Output of a DFT surrogate for materials that may not exist:

* Na$_{2}$CdSiSe$_{4}$ (Pmn2$_{1}$, No. 31), at T = 300 K: ML-r²SCAN monoisotopic lattice thermal conductivity 0.91 W/mK
* MgCdZn2Te4 (I-42m): ML-r²SCAN+rVV10 isotropic average of the lattice thermal conductivity tensor at 300 K without isotopic disorder (phonon Boltzmann equation, r2SCAN meta-GGA) 6.4 W/mK
* EuBiO$_{4}$ (P2/c, No. 13): ML-r²SCAN isotropic average of the lattice thermal conductivity tensor at 300 K without isotopic disorder (phonon Boltzmann equation, r2SCAN meta-GGA) 5.3 W/mK
* Ba$_{6}$Nd$_{2}$Te$_{4}$S$_{3}$O$_{2}$ (C2/m, No. 12), at T = 300 K: ML-r²SCAN+rVV10 monoisotopic lattice thermal conductivity 1.75 W/mK
* RhPBr$_{2}$ (P3m1, No. 156): ML-r²SCAN+rVV10 isotropic average of the lattice thermal conductivity tensor at 300 K without isotopic disorder (phonon Boltzmann equation, r2SCAN meta-GGA) 13.0 W/mK
* AgMgGaSe$_{3}$ (Cm, No. 8), at T = 300 K: ML-r²SCAN+rVV10 monoisotopic lattice thermal conductivity 1.52 W/mK
* Ba$_{4}$Mo$_{3}$S$_{7}$ (Fm$\bar{3}$m, No. 225), at T = 300 K: ML-r²SCAN monoisotopic lattice thermal conductivity 1.45 W/mK
* CsAg7S4 (R-3m), at 300 K: ML-r²SCAN monoisotopic lattice thermal conductivity 0.36 W/mK
* PdS (P4$_{2}$/mmc, No. 131), at T = 300 K: ML-r²SCAN monoisotopic lattice thermal conductivity 50 W/mK
* CsMnIrH$_{6}$ (P2$_{1}$2$_{1}$2$_{1}$, No. 19): ML-r²SCAN isotropic average of the lattice thermal conductivity tensor at 300 K without isotopic disorder (phonon Boltzmann equation, r2SCAN meta-GGA) 1.37 W/mK
* Rb$_{4}$Hg$_{3}$Zn$_{3}$Si$_{2}$S$_{12}$ (C2/c, No. 15), temperature: 300: ML-r²SCAN isotropic average of the lattice thermal conductivity tensor at 300 K without isotopic disorder (phonon Boltzmann equation, r2SCAN meta-GGA) 0.43 W/mK
* KHo$_{2}$LiSe$_{4}$ (Cmcm, No. 63), at T = 300 K: ML-r²SCAN+rVV10 monoisotopic lattice thermal conductivity 2.47 W/mK
* Mg$_{2}$BeTeSe$_{2}$ (P3m1, No. 156), at T = 300 K: ML-r²SCAN+rVV10 monoisotopic lattice thermal conductivity 20.8 W/mK
* ScLuO$_{3}$ (R$\bar{3}$, No. 148), at T = 300 K: ML-r²SCAN monoisotopic lattice thermal conductivity 10.3 W/mK
* ordered Mg$_{0.25}$Zn$_{0.75}$O (C2/m, No. 12), at T = 300 K: ML-r²SCAN monoisotopic lattice thermal conductivity 16.5 W/mK
* MgCu$_{7}$O$_{8}$ (P3m1, No. 156), temperature: 300: ML-r²SCAN isotropic average of the lattice thermal conductivity tensor at 300 K without isotopic disorder (phonon Boltzmann equation, r2SCAN meta-GGA) 14.5 W/mK
* SrCa$_{5}$Ac$_{2}$Si$_{2}$S$_{13}$ (P$\bar{1}$, No. 2), at T = 300 K: ML-r²SCAN+rVV10 monoisotopic lattice thermal conductivity 0.94 W/mK
* La$_{2}$Se$_{2}$S (R3, No. 146), at T = 300 K: ML-r²SCAN monoisotopic lattice thermal conductivity 1.70 W/mK
* MgSnP$_{2}$ (P$\bar{4}$m2, No. 115), at T = 300 K: ML-r²SCAN monoisotopic lattice thermal conductivity 29.6 W/mK
* K$_{2}$ScMo$_{2}$O$_{8}$F (P$\bar{1}$, No. 2), at T = 300 K: ML-r²SCAN+U monoisotopic lattice thermal conductivity 1.03 W/mK
* Sr$_{2}$CaO$_{3}$ (P$\bar{3}$m1, No. 164), at T = 300 K: ML-r²SCAN monoisotopic lattice thermal conductivity 7.5 W/mK
* SrCaLa$_{8}$Si$_{6}$O$_{26}$ (P3, No. 143), at T = 300 K: ML-r²SCAN monoisotopic lattice thermal conductivity 1.67 W/mK
* CaHf$_{14}$Si$_{2}$O$_{33}$ (Immm, No. 71): ML-r²SCAN isotropic average of the lattice thermal conductivity tensor at 300 K without isotopic disorder (phonon Boltzmann equation, r2SCAN meta-GGA) 3.03 W/mK
* LaAlTeO$_{6}$ (P$\bar{3}$1c, No. 163): ML-r²SCAN isotropic average of the lattice thermal conductivity tensor at 300 K without isotopic disorder (phonon Boltzmann equation, r2SCAN meta-GGA) 7.8 W/mK
* CaWCO6 (P312), at 300 K: ML-r²SCAN+U monoisotopic lattice thermal conductivity 3.5 W/mK
* FrSmBe$_{3}$Cd$_{2}$Se$_{7}$ (Imm2, No. 44): ML-r²SCAN+rVV10 isotropic average of the lattice thermal conductivity tensor at 300 K without isotopic disorder (phonon Boltzmann equation, r2SCAN meta-GGA) 1.43 W/mK
* Dy$_{2}$MnGeO$_{6}$ (P2$_{1}$/c, No. 14), at T = 300 K: ML-r²SCAN+U monoisotopic lattice thermal conductivity 5.3 W/mK
* NaLiBeS$_{2}$ (P3m1, No. 156), at T = 300 K: ML-r²SCAN monoisotopic lattice thermal conductivity 5.6 W/mK
* SrAl$_{2}$(V$_{2}$O$_{7}$)$_{2}$ (P$\bar{1}$, No. 2), at T = 300 K: ML-r²SCAN monoisotopic lattice thermal conductivity 2.80 W/mK
* BaMg$_{3}$ScCu$_{7}$Te$_{9}$ (Cmcm, No. 63), at T = 300 K: ML-r²SCAN monoisotopic lattice thermal conductivity 0.67 W/mK
* Ta$_{3}$SBr$_{7}$ (Cm, No. 8), at T = 300 K: ML-r²SCAN+rVV10 monoisotopic lattice thermal conductivity 4.7 W/mK
* BiInTeO$_{6}$ (P$\bar{1}$, No. 2): ML-r²SCAN isotropic average of the lattice thermal conductivity tensor at 300 K without isotopic disorder (phonon Boltzmann equation, r2SCAN meta-GGA) 3.8 W/mK